# Surrogate-model predictions for possibly hypothetical materials (not simulated directly)

a-MgGeO3 on a GaN substrate; ML-r2SCAN with hybrid band edges (remark: a learned potential made the glass; this method failed a lab check); ΔEc (MgGeO3 minus GaN) 1.21 eV
La0.5Bi0.5Ga0.25Sc0.75O3/SrHfO3 heterostructure, coherently strained to (001)-oriented NaNbO3; an ML model of a dielectric-dependent hybrid + spin-orbit coupling (remark: this method failed a lab check); conduction band step from La0.5Bi0.5Ga0.25Sc0.75O3 to SrHfO3 1.30 eV
MnAgGe6IrS10 (021) surface (space group Pmmn); ML-RPBE; DFT-RPBE CO adsorption energy -1.07 eV
Ru (space group P63/mmc), dilute Si solute; ML-r2SCAN; impurity solution energy relative to its pure element -0.48 eV
CuPd(110) on top of LiYF4(101); ML-r2SCAN+rVV10 with HSE06 band edges; Schottky barrier height for electrons 4.57 eV
Cs2LiSbIrF9 (space group P2_1), vacancy on the F sublattice; ML-r2SCAN with HSE06 band edges (remark: further charges may be stable); E(0/-) - E_VBM 2.28 eV
melt-quenched amorphous Ta0.43Al0.43Si0.14O2; ML-HSE06 (remark: a learned potential made the glass); predicted gap with tail states 4.90 eV
RbNbO2F2 (space group Pc); ML-r2SCAN; ΔHf -3.10 eV/atom